## BaSe3(100) (P-42_1m) on MoO3(100) (Pnma)
ML-r2SCAN+rVV10 with HSE06 band edges results
valence band lineup (BaSe3 measured from MoO3): 2.6 eV

## melt-quenched amorphous 37.3Al2O3-50.7SiO2-11.9Y2O3 (mol%)
ML-r2SCAN+rVV10 results
remark: a learned potential made the glass
E_form: -3.2 eV/atom

## TiB on Si(001), with segregated Se
ML-r²SCAN results
specific interface energy γ_i: 1.1 J m-2

## rhombohedral Mg4TeS3 (space group #160), O_Te
ML-r2SCAN+rVV10 with HSE06 band edges results
remark: further charges may be stable
acceptor ionization energy (0/-): 2.4 eV

## La(001) on KCl(001) (rock salt structure)
ML-r2SCAN+rVV10 with HSE06 band edges results
n-type barrier height: 1.2 eV

## melt-quenched amorphous 44.2GeO2-40.9ZrO2-10.5Nb2O5-4.4SiO2 (mol%)
ML-r2SCAN+rVV10 results
remark: a learned potential made the glass
E_form: -2.7 eV/atom

## rhombohedral ScSbSe3 (space group #160), As_Se
ML-HSE results
remark: further charges may be stable
acceptor ionization energy (0/-): 0.0 eV

## hexagonal Cu6ZnAl (space group #187)
ML-r²SCAN results
bare plasma frequency ω_pl: 7.9 eV

## Cu(001) on top of CaWO4(112) (scheelite structure)
ML-r2SCAN+rVV10 results
remark: this method failed a lab check
interface separation energy: 0.7 J m-2

## NbIr2B2 (space group R3m)
ML-r²SCAN results
formation enthalpy: -0.4 eV/atom

## Y4UGe4 (space group Cmcm)
ML-r²SCAN results
remark: without LO-TO splitting
highest optical phonon frequency at Γ: 211 cm-1

## single-layer ZrS2 contacted by Re(0001)
ML-r2SCAN+rVV10 results
unrelaxed separation energy per unit area: 1.8 J m-2